A fitted model's guesses for known or invented materials

The (21-30) surface of Li2Ag in P6/mmm was studied in ML-RPBE, where its RPBE ΔE_ads(*H) equals -0.33 eV.
Within an ML model of the study of adsorption in HSE06+D4 (starting from r²SCAN's structures), the (015) facet of Ti₅P₃ in Pnma is found to have a ΔE_ads of H (HSE06-D4) of -1.50 eV.
Within an ML model of the study of adsorption in HSE06+D4 (starting from r²SCAN+rVV10's structures), the (010) surface of AgZnInTe3 in Cm is found to have a ΔE_ads of O (HSE06-D4) of 1.98 eV.
Within ML-RPBE, the (001) facet of SmTc₂Ge₂ in I4/mmm is found to have a RPBE ΔE_ads(*H) of -0.16 eV.
Within ML-r2SCAN, the (010) facet of CaZr₂N₃ in Immm is found to have a ΔE_F* (r2SCAN) of -2.60 eV.
Within an ML model of the study of adsorption in HSE06 (starting from r²SCAN's structures), the (100) facet of Fe₂PdAg in P4/mmm is found to have a CO adsorption energy (HSE06) of -1.41 eV.
Within ML-r2SCAN, the (10-11) facet of Zr₅Si₂Ag₅Sn₆ in P6₃/mcm is found to have a ΔE_O* (r2SCAN) of -1.81 eV.
The (130) facet of In₃Se₄S in Cmmm was studied in ML-RPBE, where its RPBE ΔE_ads(*H) equals -0.22 eV.
The (001) facet of Sc₆FeCo in I4/mmm was studied in ML-r2SCAN, where its ΔE_F* (r2SCAN) equals -3.03 eV.
The (001) facet of HfPt₈P₂ in C2/m was studied in ML-RPBE, where its RPBE ΔE_ads(*O) equals 0.54 eV.
The (001) facet of V₂Ru₃In in P4/mmm was studied in an ML model of the study of adsorption in HSE06+D4 (starting from r²SCAN's structures), where its ΔE_ads of H (HSE06-D4) equals -0.48 eV.
The (001) facet of BaCo₂GeO₆ in Cmcm was studied in an ML model of the study of adsorption in HSE06 (starting from r²SCAN's structures), where its E_ads(S) from HSE06 equals 0.59 eV.